# Values estimated by a neural network for known or invented materials (not calculations)

Q: What does ML-r²SCAN+rVV10 with HSE06 band edges give for the monoclinic Ba2Bi2O5 (100)/tetragonal CuGaS2 (110) interface?
A: The VBM of Ba2Bi2O5 relative to CuGaS2 is -1.07 eV.

Q: What does ML-r²SCAN+rVV10 with HSE06 band edges give for the monoclinic As2Se3 (010)/hexagonal GaN (10-10) interface?
A: The VBM of As2Se3 relative to GaN is 0.78 eV.

Q: What does ML-r²SCAN+rVV10 with HSE06 band edges give for the rhombohedral NaInSe2 (10-14)/high-temperature BaGeO3 (001) interface?
A: The VBM of NaInSe2 relative to BaGeO3 is 2.22 eV.

Q: What does ML-r²SCAN+rVV10 with HSE06 band edges give for Fm-3m NdN(100) on Fd-3m Si(111) (remark: 4f levels left out)?
A: The VBM of NdN relative to Si is -0.17 eV.